Values estimated by a neural network for possibly hypothetical materials

3C-Ag, single scandium impurity atom by ML-r2SCAN meta-GGA -> solution energy referenced to the solute's elemental chemical potential -0.50 eV
Bi1 Ir2 O6 Pt1 in Cmmm, no. 65 by ML-r2SCAN meta-GGA -> E_f -0.84 eV per atom
TiPt3 on top of In2AsP(001) by ML-r²SCAN with HSE06 band edges (remark: this method failed a lab check) -> electron barrier height 0.05 eV
Sn0.09375Ge0.90625/GaSb0.1875As0.8125 interface on GaP(001) by ML-HSE06 with spin–orbit coupling (remark: this method failed a lab check) -> conduction band offset of GaAs0.8125Sb0.1875 with respect to Ge0.90625Sn0.09375 0.24 eV
Hf2BeAg3 in Imm2 by ML-r2SCAN meta-GGA -> bulk resistivity at room temperature 35.9 uOhm cm
Al1 In2 Mg1 Sr1(001) in I-4m2, no. 119 by ML-r2SCAN meta-GGA -> surface energy σ 0.86 J m-2
Sc2RuP in P21/m by ML-r2SCAN meta-GGA -> unscreened plasma frequency 2.87 eV
silicon nitride (10−10) (α-silicon nitride type)/CuZn(110) interface by ML-r²SCAN+rVV10 with HSE06 band edges -> electron barrier height 4.00 eV
F6 K1 Sb1 in Fm-3m, no. 225 by ML-r2SCAN meta-GGA -> hole effective mass 17.8 m0
Ca1 Cu1 In4(010) in Cmcm, no. 63 by ML-r2SCAN meta-GGA -> surface energy σ 0.66 J m-2
a-Se0.71Si0.21Te0.08 by ML-HSE06 hybrid DFT (remark: a learned potential made the glass) -> estimated energy gap excluding band tails 2.35 eV
C in P63/mmc, dilute Mo solute by ML-r²SCAN+rVV10 -> solution energy referenced to the solute's elemental chemical potential 4.74 eV
P in R-3m, dilute Mo solute by ML-r²SCAN+rVV10 -> solution energy referenced to the solute's elemental chemical potential 0.77 eV
Sr5Ca2 in C2/m, (001) surface by ML-RPBE -> energy of adsorption of OOH (GGA-RPBE) 1.43 eV
MgIr2 on top of zinc telluride (001) by ML-r²SCAN with HSE06 band edges (remark: this method failed a lab check) -> electron barrier height 1.11 eV
Ga6 Sn1 Zn1 in C2, no. 5 by ML-r2SCAN meta-GGA -> K_0 58 GPa